# Predictions of a model fitted to DFT for materials that may not exist (not first-principles results)

ML-r²SCAN gives SrCuBi6 intermetallic (space group P4/mmm, no. 123) an intrinsic resistivity at 300 K of 74 μΩ-cm.

ML-r²SCAN gives the lanthanum iron chromium silicide La2FeCr3Si4 (space group C222, no. 21) an intrinsic resistivity at 300 K of 77 μΩ-cm.